Q: What does an ML model of a learned potential give for glassy (SiO₂)₀.₇₉₃(Al₂O₃)₀.₁₄₉(TiO₂)₀.₀₅₇?
A: The density is 2.31 g/cm³.

Q: What does ML-RPBE give for the cubic Sm₃ThN₄(1 0 0) surface (Pm3̄m)?
A: The adsorption energy of H by RPBE is -0.19 eV.

Q: What does ML-r2SCAN give for amorphous Sn90Al10 oxide (remark: a learned potential made the glass)?
A: The formation energy is -1.97 eV/atom.

Task: estimate the ML-HSE06 with spin-orbit coupling where it matters, averaged at 300 K result for trigonal Ag₂HfI₂F₄ (P3̄m1) (carriers: holes).
Answer: mean hole mass in HSE06 0.88 mₑ

Q: What does ML-r2SCAN with HSE06 band edges give for a Cs(Ba) center in monoclinic Ba₂MgGa₂P₄ (C2/m) (in the growth limit that most favours this defect) (remark: further charges may be stable)?
A: The formation energy with Fermi level in mid gap is 0.60 eV.

Task: estimate the ML-r2SCAN+rVV10 with HSE06 band edges result for the hexagonal tungsten disulfide (0001)/cubic strontium zirconate (100) heterojunction.
Answer: valence offset (film less substrate) 0.62 eV

Task: estimate the ML-HSE06 result for a Znᵢ center in orthorhombic zinc gallate (ZnGa₂O₄) (Imma) (remark: further charges may be stable).
Answer: transition level above valence band (+1/0) 3.35 eV

Task: estimate the ML-r2SCAN result for CdCa on amorphous ZrO2 (remark: a learned potential made the glass).
Answer: unrelaxed work of separation 2.75 J/m²